Values estimated by a neural network for known or invented materials (not simulated directly)

RhPdIn2Sr4 in P-4m2 by ML-DFT (r2SCAN) -> imaginary part of the interband dielectric function at 1.5 eV 14.5
Zn6PdRh5 in Cmmm by ML-DFT (r2SCAN) -> net magnetic moment μ 0.000 Bohr magnetons per atom
YbCu(SeO3)2Cl in P-1 by ML-hybrid DFT (HSE06) -> index of refraction (n) 1.86
LaY3Fe4O12 in Pnma by ML-r2SCAN+U -> universal anisotropy index (5G_V/GR + KV/KR − 6) 0.072
InMnAgSe3 in Cm, calculated at 300 K by ML-r2SCAN+rVV10 -> lattice thermal diffusivity 0.65 mm²/s
Ni8Y3Ca in R3m by ML-DFT (r2SCAN) -> stiffness coefficient c33 186 GPa
MgBaTe2 in P21/c by ML-r2SCAN+rVV10 -> electron DOS effective mass 0.62 m_0
TaGe4W in F-43m by ML-DFT (r2SCAN) -> DOS at the Fermi level 0.373 per eV per atom